Machine-learning estimates, not calculations

Compound & Method & Remark & Work per unit area to separate the interface into two free surfaces [J/m^2] \\
\hline
NiSi$_{2}$(110) [Fm$\bar{3}$m] covered by Hf$_{5}$Si$_{3}$(10$\bar{1}$0) [P6$_{3}$/mcm] & ML-r2SCAN+rVV10 & - & 3.69 \\
I41/amd In2S3(001) on R-3c PrAlO3(01-12) & ML-r2SCAN+rVV10 & - & 1.14 \\
YPt$_{3}$(111) [Pm$\bar{3}$m] covered by ThRh$_{3}$(111) [Pm$\bar{3}$m] & ML-r2SCAN+rVV10 & - & 4.06 \\
Bi$_{2}$GeO$_{5}$(110) [Cmc2$_{1}$] covered by BaTiO$_{3}$(110) [P4mm] & ML-r2SCAN+rVV10 & - & 1.32 \\
RuSi(110) [P2$_{1}$3] covered by PrHg(110) [Pm$\bar{3}$m] & ML-r2SCAN+rVV10 & this method failed a lab check: work of separation & 2.83 \\
Cs$_{2}$S(100) [Pnma] covered by Ta$_{2}$Se(001) [P4/nmm] & ML-r2SCAN+rVV10 & this method failed a lab check: work of separation & 0.3 \\
Bi$_{2}$Te$_{3}$(0001) [R$\bar{3}$m] covered by Ti$_{3}$O(0001) [P$\bar{3}$1c] & ML-r2SCAN+rVV10 & this method failed a lab check: work of separation & 2.25 \\
Cmce Ga(100) on P42/n Ag4SiO4(101) & ML-r2SCAN+rVV10 & this method failed a lab check: work of separation & 1.61 \\
V(100) [Im$\bar{3}$m] covered by V$_{3}$Ge(100) [Pm$\bar{3}$n] & ML-r2SCAN+rVV10 & - & 4.54 \\
Cu$_{3}$VSe$_{4}$(110) [P$\bar{4}$3m] covered by NbRh$_{3}$(100) [Pm$\bar{3}$m] & ML-r2SCAN+rVV10 & this method failed a lab check: work of separation & 2.01 \\
BAs(110) [F$\bar{4}$3m] covered by Ni(100) [Fm$\bar{3}$m] & ML-r2SCAN+rVV10 & this method failed a lab check: work of separation & 2.96 \\
Fm-3m KH(100) on P-4m2 Ga2AsP(001) [zincblende (100)] & ML-r2SCAN+rVV10 & - & 0.84 \\
AcH$_{2}$(110) [Fm$\bar{3}$m] covered by TmAu(110) [Pm$\bar{3}$m] & ML-r2SCAN+rVV10 & - & 1.58 \\
RbHoO$_{2}$(10$\bar{1}$1) [R$\bar{3}$m] covered by YGa$_{2}$(10$\bar{1}$1) [P6/mmm] & ML-r2SCAN+rVV10 & this method failed a lab check: work of separation & 0.87 \\
R-3c AlF3(10-14) on F-43m VFeSb(110) & ML-r2SCAN+rVV10 & - & 0.58 \\
CrO$_{2}$(110) [P4$_{2}$/mnm] covered by Nb$_{2}$Se$_{3}$(10$\bar{1}$) [P2$_{1}$/m] & ML-r2SCAN+rVV10 & - & 0.82 \\